Machine-learning estimates for materials that may not exist:

face-centered cubic Pt, Sn at infinite dilution | ML-r2SCAN | ΔH_sol (elemental solute reference) -1.45 eV
Cr2 Ga1 O4 (space group P4₁22) | ML-r²SCAN+U | effective mass of a hole (m*_h) 7.1 m₀
Mg1 O2 S1 Zn2(100) (space group Cmc2₁), from the bulk band edges | ML-HSE06 | valence band maximum below the vacuum level 6.90 eV
Br2 Cl1 Nb1 O1 (space group P4̄2₁m) | ML-r²SCAN+rVV10 | conduction-band effective mass 6.8 m₀
amorphous Ni58Ir28Ca14 | ML-r2SCAN (remark: a learned potential made the glass; the modulus is about 15% above a fully relaxed glass's) | Young's modulus (Y) 102 GPa
Ca4 In1 Li2 O8 Tl1 (space group P4mm) | ML-HSE06 | electronic contribution to the dielectric constant 3.99
Bi1 Lu1 Na2 Te4 (space group Imma), V_Na | ML-r²SCAN with HSE06 band edges (remark: further charges may be stable) | (-/0) acceptor level above the valence band 0.00 eV
AcV3SiO9 (space group P-1) | ML-r²SCAN+U | bulk modulus 144 GPa
bcc W (110) on Ca₂AsI (0001) | ML-r²SCAN+rVV10 (remark: this method failed a lab check) | ideal work of separation 0.62 J/m2
Mo2 O9 Zn3(001) (space group Pnma), from the bulk band edges | ML-HSE06 | valence band maximum below the vacuum level 8.43 eV
Ga₂O₃ (010) (β-gallia structure) covered by Ru (0001) | ML-r²SCAN+rVV10 (remark: this method failed a lab check) | ideal work of separation 2.42 J/m2
Mg1 P1 Sc1 (space group P1̄) | ML-r²SCAN+rVV10 | Drude plasma energy ħΩ_p 2.31 eV
O7 Sn1 V2 (space group Pa3̄) | ML-r²SCAN+U+rVV10 | low-frequency dielectric constant 8.9
melt-quenched amorphous Al₂₀Hf₁₅.₁La₅.₇O₄₀.₃N₁₉ | ML-r²SCAN+rVV10 (remark: a learned potential made the glass) | density (d) 6.42 g cm⁻³
Ca2Sc2Sb2O (space group I4/mmm), Sb and Sc on each other's sites, charge: 0 | ML-r2SCAN | formation energy of a close antisite pair 5.53 eV
Cr1 F3 (space group Fd3̄m) | ML-r²SCAN+U (remark: without LO-TO splitting) | ω_max(Γ) 652 cm⁻¹
La3CuSnS7 (space group P63) | ML-r2SCAN | low-frequency dielectric constant 16.0
Sr2LiBiPd9Pt3S13 (space group P21/c) | ML-DD-r²SCANH with spin-orbit coupling | estimated band gap 0.88 eV
C₂₁H₁₉P (space group P1) | ML-r2SCAN | bulk modulus 8.8 GPa
Li1 Nb1 O3 (space group R3̄c) | ML-r²SCANh (remark: without LO-TO splitting) | ω_max(Γ) 891 cm⁻¹
melt-quenched amorphous Zn-W-Mg-Hf-O (cation ratio Zn:W:Mg:Hf = 53:27:12:8) | ML-r²SCAN+rVV10 (remark: a learned potential made the glass) | Young's modulus (Y) 73 GPa
melt-quenched amorphous Lu-Nb-O (cation ratio Lu:Nb = 66:34) | ML-r2SCAN (remark: a learned potential made the glass) | DC dielectric constant 17.9
Bi1 Li1 Se2 (space group R3̄m), Liᵢ | ML-r²SCAN+rVV10 with HSE06 band edges (remark: further charges may be stable) | (-/0) acceptor level above the valence band 1.60 eV
Mg8Zn3GaSe12 (space group Cm) | ML-HSE06 | estimated band gap 1.12 eV
CaB12H12 (space group C2/c) | ML-r2SCAN (remark: without LO-TO splitting) | ω_max(Γ) 2682 cm⁻¹
melt-quenched amorphous germanium-antimony-tellurium (43 at.% Ge, 14 at.% Sb and 43 at.% Te) | ML-HSE06 (remark: a learned potential made the glass) | estimated gap without tail states 1.21 eV
Sc2MgSn3 (space group P-4m2) | ML-r2SCAN | G-modulus 31.3 GPa
K1 O4 Tc1 (space group I4₁/a), W_Tc | ML-r²SCAN with HSE06 band edges (remark: further charges may be stable) | (-/0) acceptor level above the valence band 2.52 eV
junction between PbHf₀.₂₅Ti₀.₇₅O₃ and K₀.₅Ag₀.₅SbO₃ on GdScO₃(001) | an ML model of a dielectric-dependent hybrid + spin-orbit coupling (remark: this method failed a lab check) | valence band step from K₀.₅Ag₀.₅SbO₃ to PbHf₀.₂₅Ti₀.₇₅O₃ 0.55 eV
amorphous Sb52Ge14Te34 | ML-r²SCAN+rVV10 (remark: a learned potential made the glass) | Young's modulus (Y) 27.6 GPa
Au in Cu at 700 K | ML-r2SCAN | segregation free energy at grain boundaries (ΔF_seg) -0.32 eV
Zr₃GeO₈ (001) on Cu₂CdGeTe₄ (001) | ML-r²SCAN+rVV10 (remark: this method failed a lab check) | ideal work of separation 0.47 J/m2